{"formula": "InV4Te8", "sg": "F-43m, cubic", "xc": "ML-r2SCAN+rVV10", "wavelength (dip in reflectance) [nm]": 527}
{"formula": "Y2TiRh4Ga3", "sg": "P-4m2, tetragonal", "xc": "ML-r2SCAN", "wavelength (dip in reflectance) [nm]": 596}
{"formula": "TaZnN", "sg": "P2/c", "xc": "ML-r2SCAN", "wavelength (dip in reflectance) [nm]": 556}
{"formula": "Sc4SnCSb", "sg": "Cmcm, orthorhombic", "xc": "ML-r2SCAN", "wavelength (dip in reflectance) [nm]": 487}
{"formula": "Zr16Ge6PtC4", "sg": "Pmm2", "xc": "ML-r2SCAN", "wavelength (dip in reflectance) [nm]": 498}
{"formula": "Sr3IrGa3Si2", "sg": "P-62m", "xc": "ML-r2SCAN", "wavelength (dip in reflectance) [nm]": 443}
{"formula": "Nb12Si2N3O", "sg": "Pm, monoclinic", "xc": "ML-r2SCAN", "wavelength (dip in reflectance) [nm]": 488}
{"formula": "La6SbSe3S2", "sg": "C2/m, monoclinic", "xc": "ML-r2SCAN+rVV10", "wavelength (dip in reflectance) [nm]": 635}
{"formula": "BaLaBi10", "sg": "Pmmm, orthorhombic", "xc": "ML-r2SCAN", "wavelength (dip in reflectance) [nm]": 498}
{"formula": "HfTa2TiZn2C2", "sg": "P2/m, monoclinic", "xc": "ML-r2SCAN", "wavelength (dip in reflectance) [nm]": 479}
{"formula": "La6AsP5", "sg": "C2/m, monoclinic", "xc": "ML-r2SCAN+rVV10", "wavelength (dip in reflectance) [nm]": 522}
{"formula": "Ru4BiSb", "sg": "F-43m, cubic", "xc": "ML-r2SCAN", "wavelength (dip in reflectance) [nm]": 500}